amorphous Mg89Al11 oxynitride with 59% N by ML-r2SCAN+rVV10 (remark: a learned potential made the glass) -> density 2.8 g/cm³
amorphous Bi2O3–Ta2O5–ZrO2 (67.6 mol% Bi2O3, 12.6 mol% Ta2O5, 19.8 mol% ZrO2) by ML-r2SCAN+rVV10 (remark: a learned potential made the glass) -> density 8.2 g/cm³
amorphous Ta22Si11Te67 (at.%) by ML-r2SCAN+rVV10 (remark: a learned potential made the glass) -> density 6.3 g/cm³
amorphous Nb54Mg32In14 oxide by ML-r2SCAN+rVV10 (remark: a learned potential made the glass) -> density 4.7 g/cm³
amorphous Hf63Ge37 (at.%) by ML-r²SCAN (remark: a learned potential made the glass) -> density 12.0 g/cm³
amorphous SiO2–Al2O3–ZrO2–Sc2O3 (72 mol% SiO2, 9.1 mol% Al2O3, 13.7 mol% ZrO2, 5.1 mol% Sc2O3) by ML-r2SCAN+rVV10 (remark: a learned potential made the glass) -> density 2.8 g/cm³
amorphous In2O3–Ga2O3–ZnO (39.3 mol% In2O3, 24.6 mol% Ga2O3, 36.1 mol% ZnO) by ML-r2SCAN+rVV10 (remark: a learned potential made the glass) -> density 6.2 g/cm³
amorphous ZnO–ZrO2 (56 mol% ZnO, 44 mol% ZrO2) by ML-r2SCAN+rVV10 (remark: a learned potential made the glass) -> density 5.5 g/cm³